Properties predicted by machine learning for possibly hypothetical materials (not first-principles results):

crystal & symmetry & case & functional & remark & result \\
\hline
junction between GaAs and Al$_{0.25}$Ga$_{0.75}$As$_{0.5625}$Sb$_{0.4375}$ on a (001) Zn$_{0.375}$Cd$_{0.625}$Se substrate & - & - & ML-HSE06 + SOC & this method failed a lab check & conduction-band edge of Al$_{0.25}$Ga$_{0.75}$As$_{0.5625}$Sb$_{0.4375}$ above that of GaAs 0.42 eV \\
Mg$_{2}$Ti$_{3}$O$_{8}$ & C2/m & - & ML-HSEsol & without LO-TO splitting & highest-frequency Γ mode without LO–TO splitting 731 cm^-1 \\
amorphous Ta45Sb43Nb12 oxide & - & - & ML-r²SCAN+rVV10 & a learned potential made the glass & mass per unit volume 6.33 g/cm3 \\
Sm$_{9}$Y$_{6}$O$_{20}$F$_{5}$ & C2 & at 300 K & ML-r2SCAN & - & isotopically pure lattice thermal conductivity 4.5 W/m·K \\
Ba$_{3}$Sr$_{3}$Ni$_{4}$La$_{4}$O$_{10}$ & R3 & temperature: 300 & ML-r2SCAN & - & direction-averaged phonon thermal conductivity of the isotopically pure crystal at room temperature from the Boltzmann transport equation with r2SCAN 1.82 W/m·K \\
ZnGa$_{2}$SiN$_{4}$ & I-42m & aluminum on the zinc site, in the growth that favours it most & ML-r²SCAN with HSE06 band edges & further charges may be stable & defect formation energy at mid-gap -0.30 eV \\
Zn$_{3}$Cr$_{4}$In$_{3}$Fe$_{10}$(010) slab & Amm2 & - & ML-r2SCAN & - & work function φ 4.40 eV \\
Y2CaO4 & P-3m1 & - & ML-r2SCAN & - & estimated band-gap energy 4.30 eV \\